{"compound": "amorphous Sb72La28 oxide", "method": "ML-r2SCAN", "remark": "a learned potential made the glass", "estimated band gap including tail states [eV]": 2.86}
{"compound": "As-Si-Se-Sb glass (17 at.% Si, 12 at.% Se and 5 at.% Sb, balance As)", "method": "an ML model of a learned potential", "mass density ρ_m [g/cc]": 4.22}
{"compound": "Sr₃SeS₂", "space_group": "Immm", "method": "ML-r2SCAN and r2SCAN+rVV10", "static ε_r": 10.4}
{"compound": "P6₃/mmc Tm(0001) grown on I4/mmm ZrAl₃(001), fit 2", "method": "ML-r2SCAN+rVV10", "remark": "this method failed a lab check", "work of separation (WoS) [J/m²]": 2.96}